crystal & symmetry & case & functional & median mean free path of heat-carrying phonons [nm] \\
\hline
La2B8O15 & P2/c & at 300 K & ML-DFT-r2SCAN & 62 \\
Mg$_{3}$GeO$_{5}$ & #194 & at 300 K & ML-DFT-r2SCAN & 20.4 \\
Ga$_{2}$GeTe & #122 & at 300 K & ML-r2SCAN+rVV10 & 109 \\
Mg$_{4}$B$_{6}$O$_{12}$Te & #217 & at 300 K & ML-DFT-r2SCAN & 86 \\
In$_{3}$GaB$_{4}$P$_{8}$ & #8 & at 300 K & ML-DFT-r2SCAN & 354 \\
Ba$_{2}$CdF$_{6}$ & #164 & at 300 K & ML-DFT-r2SCAN & 5.4 \\
Mg3GaCoO6 & R3m & at 300 K & ML-DFT-r2SCAN & 55 \\
Ba12BeSi4AsP13 & P1 & at 300 K & ML-DFT-r2SCAN & 70 \\
Sr$_{2}$CaSb$_{2}$ & #38 & at 300 K & ML-r2SCAN+rVV10 & 14.5 \\
ordered InP$_{0.125}$As$_{0.875}$ & #216 & at 300 K & ML-r2SCAN+rVV10 & 477 \\
CsTmSe2 & R-3m & at 300 K & ML-r2SCAN+rVV10 & 18.3 \\
Cu$_{2}$CdGeTeS$_{3}$ & #8 & at 300 K & ML-DFT-r2SCAN & 115 \\
Ba$_{5}$Mg$_{3}$Zn$_{5}$Cu$_{2}$S$_{15}$ & #4 & at 300 K & ML-DFT-r2SCAN & 31.9 \\
KRbCdGeSe4 & I-4 & at 300 K & ML-r2SCAN+rVV10 & 11.2 \\
KScMo$_{12}$S$_{26}$ & #160 & at 300 K & ML-DFT-r2SCAN & 40 \\
Cd$_{4}$Ta$_{2}$O$_{9}$ & #165 & at 300 K & ML-DFT-r2SCAN & 33.9 \\
Sc$_{2}$VCrO$_{6}$ & #146 & at 300 K & ML-r2SCAN+U & 47 \\
Zn3Ag2Sb3O9F6 & P-1 & at 300 K & ML-DFT-r2SCAN & 13.5 \\
Ba$_{4}$Al$_{6}$O$_{13}$ & #217 & at 300 K & ML-DFT-r2SCAN & 3.26 \\
MnSb$_{2}$TiO$_{6}$ & #146 & at 300 K & ML-r2SCAN+U & 24.3 \\
Y$_{5}$MgGa$_{6}$Bi$_{3}$O$_{22}$ & #2 & at 300 K & ML-DFT-r2SCAN & 45 \\
ThVO4 & P2/c & at 300 K & ML-r2SCAN+U & 36 \\
LaZnNO & #8 & at 300 K & ML-DFT-r2SCAN & 34.4 \\
ZnPO$_{3}$F & #11 & at 300 K & ML-DFT-r2SCAN & 9.4 \\
YCuMgS3 & P21/m & at 300 K & ML-DFT-r2SCAN & 24.2 \\
AlGeAs & P3m1 & at 300 K & ML-DFT-r2SCAN & 261 \\
Ca$_{3}$In$_{2}$Sb$_{4}$ & #58 & at 300 K & ML-r2SCAN+rVV10 & 21.1 \\
LiCa3RuO6 & C2 & at 300 K & ML-DFT-r2SCAN & 19.3 \\
Na$_{3}$BeZn$_{2}$P$_{3}$ & #2 & at 300 K & ML-DFT-r2SCAN & 20.1 \\
CeZr$_{3}$O$_{8}$ & #1 & at 300 K & ML-DFT-r2SCAN & 20.6 \\
TmSb$_{4}$H$_{2}$O$_{8}$F & #11 & at 300 K & ML-r2SCAN+rVV10 & 13.1 \\
Al1 Cu2 Sc1 Se4 & I$\bar{4}$2m & calculated at 300 K & ML-DFT-r2SCAN & 48 \\